Q: What does ML-r2SCAN give for rhodium dissolved at low concentration in fcc elemental gallium?
A: The solution energy referenced to the solute's elemental chemical potential is -1.31 eV.

Q: What does ML-r2SCAN with HSE06 band edges give for O vacancy in Hg4Nb2O9 in P-3c1 (remark: further charges may be stable)?
A: The (+/0) charge transition level above the VBM is 1.78 eV.

Task: estimate the ML-r2SCAN+rVV10 result for monolayer HfSe2 on Mg(10-10).
Answer: energy per unit area to separate the interface into unrelaxed slabs 0.64 J m-2

Task: estimate the ML-r2SCAN result for a Ga3 Pd1 Sm1(001) slab in P2/m.
Answer: electron work function 4.00 eV